Values estimated by a neural network for possibly hypothetical materials (not simulated directly).

cubic Mn(NO3)2 (Pa-3) / ML-DFT-HSE06 / n_max − n_min 0.02
tetragonal Ga2TeSe2 (I41md) / ML-r2SCANh, of the electrons alone, at long wavelengths / n_max − n_min 0.06
orthorhombic Ca8TiGe3O16 (Fddd) / ML-DFT-r2SCAN / n_max − n_min 0.03
monoclinic Ag2TeSeO2 (Cc) / ML-DFT-HSE06 / n_max − n_min 0.17
monoclinic MgSc2V2O8 (C2) / ML-r2SCAN+U and HSE06 / n_max − n_min 0.12
orthorhombic Sr3TiN3H (Cmcm) / ML-DFT-r2SCAN / n_max − n_min 0.16
tetragonal K3MnCl7 (P4/mbm) / ML-DFT-HSE06 / n_max − n_min 0.02
MgTa4O8 (R-3m) / ML-DFT-HSE06 / n_max − n_min 0.62
monoclinic Ba3ErZrTaO9 (P21/c) / ML-HSE06, of the electrons alone, at long wavelengths / n_max − n_min 0.01
orthorhombic BiVO3 (Pna21) / ML-HSE06, on the structure from r2SCAN+U, of the electrons alone, at long wavelengths / n_max − n_min 0.08
triclinic Fr6Cs6AlAg6Sb7 (P-1) / ML-PBEsol+U / n_max − n_min 0.35
orthorhombic ScGe6N8 (Imm2) / ML-DFT-r2SCAN / n_max − n_min 0.13
Fr2O (R-3m) / ML-DFT-HSE06 / n_max − n_min 0.04
rhombohedral Cu2HfO3 (R3c) / ML-r2SCAN, of the electrons alone, at long wavelengths / n_max − n_min 0.10
triclinic Rb2Mg3ScGa5O13 (P-1) / ML-DFT-r2SCAN / n_max − n_min 0.03
rhombohedral Ba3MgBi6IrO15 (R-3c) / ML-DFT-HSE06 / n_max − n_min 0.09